At the ML-r2SCAN level, the Ag–Mg antisite pair in AgMg3 (space group Fm-3m) (charge: 0) shows an energy cost of swapping two nearby atoms of 0.37 eV. At the ML-r2SCAN level, the Sc–Pt antisite pair in ScPtSi (space group P-62m) (charge: 0) shows an energy cost of swapping two nearby atoms of 2.86 eV. At the ML-r2SCAN level, Pd and Si on each other's sites in BeSiPd3 (space group Amm2) (charge: 0) shows an energy cost of swapping two nearby atoms of 2.02 eV. At the ML-r2SCAN level, the N–C antisite pair in C9H9N3O2 (space group P-1) (charge: 0) shows an energy cost of swapping two nearby atoms of 0.49 eV. At the ML-r2SCAN level, Ra and Zr on each other's sites in RaZrO3 (space group Pm-3m) (charge: 0) shows an energy cost of swapping two nearby atoms of 6.64 eV. According to ML-r2SCAN, the Co–Si antisite pair in dicobalt silicide (space group P-3m1) (charge: 0) has an energy cost of swapping two nearby atoms of 1.49 eV. According to ML-r2SCAN, Dy and Ba on each other's sites in Ba2DyNbO6 (space group C2/c) (charge: 0) has an energy cost of swapping two nearby atoms of 2.69 eV. According to ML-r2SCAN, the Rh–Ir antisite pair in Co3RhIr12 (space group P4/mmm) (charge: 0) has an energy cost of swapping two nearby atoms of -0.21 eV. According to ML-r2SCAN, the Sb–Ag antisite pair in MgAg2Sb (space group P4/mmm) (charge: 0) has an energy cost of swapping two nearby atoms of 1.02 eV. At the ML-r2SCAN level, the Mo–Hf antisite pair in Hf4Mo3 (space group P6/mmm) (charge: 0) shows an energy cost of swapping two nearby atoms of 1.36 eV. According to ML-r2SCAN, the Ni–Ta antisite pair in Ta2Ni (space group P21212) (charge: 0) has an energy cost of swapping two nearby atoms of 2.04 eV. According to ML-r2SCAN, the Ni–Ga antisite pair in Ni2InGa5 (space group Immm) (charge: 0) has an energy cost of swapping two nearby atoms of 1.19 eV.